# Machine-learning estimates for real and hypothetical materials (not calculations)

Calculations on Cu1 Hf2 K1 Se5 (Cmcm) with ML-r²SCAN+rVV10 yield an elastic modulus (E) of 60 GPa.

Calculations on Al2 Si1 Zr6 (P-62m) with ML-DFT (r2SCAN) yield an elastic modulus (E) of 156 GPa.